# Values estimated by a neural network for materials that may not exist

[ML-r2SCAN] La2Al9Cd3Ag30 (P6/mmm): ΔEf = -0.11 eV atom⁻¹
[ML-HSE06 with spin–orbit coupling] In0.1875Al0.5Ga0.3125N/In0.1875Al0.1875Ga0.625N heterostructure on a (0001) GaN substrate (remark: this method failed a lab check): valence band discontinuity ΔEv (positive if higher in In0.1875Al0.5Ga0.3125N) = -0.19 eV
[ML-HSE06] amorphous As30Sb15Te55 (remark: a learned potential made the glass): estimated bandgap energy with band tails omitted = 1.27 eV
[ML-r2SCAN+rVV10] Cmcm BaPd(010) on P21/m HfS3(001) (remark: this method failed a lab check): work of separation per unit area = 1.07 J/m²
[ML-HSE06] EuGa2Br8 (C2/m): estimated energy gap = 2.57 eV
[an ML model of a dielectric-dependent hybrid with spin–orbit coupling] La0.5Y0.5Al0.5In0.5O3/NaSbO3 heterostructure on a (001) LaAlO3 substrate (remark: this method failed a lab check): conduction band discontinuity ΔEc (positive if higher in NaSbO3) = -3.30 eV
[ML-HSE06] Ag3VSe4 (P-43m, no. 215), native Se interstitial (Se_i) (remark: further charges may be stable): transition level ε(−1/0) measured from the VBM = 1.14 eV
[ML-r2SCAN] MgCd2Se2S (Cmc21), (100) surface: E_vac − E_VBM = 6.47 eV